Crystal, Symmetry, Case, Method, Remark, Result
La3NaAl3Ge2, "P-62m, hexagonal", -, ML-DFT-r2SCAN, -, rms electron group velocity at E_F 3.41 ×10⁵ m/s
Ag2Nb4O11, "R-3c, rhombohedral", Ag on the Nb site (Ag(Nb)), ML-DD-RSH-CAM, further charges may be stable, (0/-1) thermodynamic transition level below the conduction band edge 2.86 eV
Y3Ag2Zn2, "C2/m, monoclinic", -, ML-DFT-r2SCAN, -, imaginary part of the dielectric constant at a wavelength of 633 nm 11.6
NiBe16Sn7Ge8As32, "P-4, tetragonal", -, ML-DFT-r2SCAN, -, average volume per atom 20.7 Å3/atom
Hf2TaC, "P63/mmc, hexagonal", -, ML-DFT-r2SCAN, -, lowest-energy plasmon 19.2 eV
Hf8Ga3TeP4, "P4/mmm, tetragonal", -, ML-DFT-r2SCAN, -, energy of cohesion 5.64 eV per atom
CrPt4Cu3, "I4/mmm, tetragonal", -, ML-DFT-r2SCAN, -, Debye temperature 314 K
Ag6Ge2O7, "P21, monoclinic", -, ML-DFT-r2SCAN, -, average sound velocity 1.66 km s⁻¹